Estimates, from a fitted model

For each compound: ML-estimated fundamental gap [eV]; ML-estimated enthalpy of formation [eV per atom]; ML-estimated modulus of compression [GPa]
Cs2Na2Ag2Se2S | 2.2, -1.0, 23.3
DyHf6N9 | 1.8, -1.9, 223
GeS0.05Te0.95 (Fm-3m, No. 225) | 0.56, -0.20, 40.9
Cd0.98Ca0.02S | 2.5, -0.80, 59
GaSbS3 (P21/m, No. 11) | 2.1, -0.57, 26.9
TlH4NCl3.4Br0.6 | 3.7, -0.65, 12.7
LiCr0.7Mn1.3O4 | 1.4, -2.2, 109
Br3KMg | 6.2, -1.9, 20.7
Zn2FeTaO6 | 2.4, -2.2, 189
In0.4Ga0.4As0.6P0.6 | 1.0, -0.29, 64
ZnNd2Tl4S6 | 2.0, -1.2, 34.3
KInCl4 | 4.8, -1.7, 12.7
Ag2Eu3Fe3S11Si2 | 1.8, -1.2, 52
Sm4Cd6HgO13 | 3.0, -2.3, 130
Na2SrSiS4 | 4.3, -1.6, 36.0
Cs2NaBeI3Br2 | 5.1, -1.6, 12.3
Y2MgPtO6 | 2.7, -2.8, 174
Y4Ti(SO)4 | 1.0, -3.0, 96
MnLi4.75Na0.25IO5 | 3.0, -1.9, 70
Li2SN2 (P63/mmc, No. 194) | 2.8, -0.48, 36.8
K2S7AsP2 (C2/c, No. 15) | 2.5, -0.70, 15.3
CsSnBr1.2F1.8 | 3.4, -2.2, 14.2
Rh0.97In0.03I3 | 1.2, -0.35, 19.2
La1.54Al0.46O3 (Ia-3, No. 206) | 5.6, -3.7, 128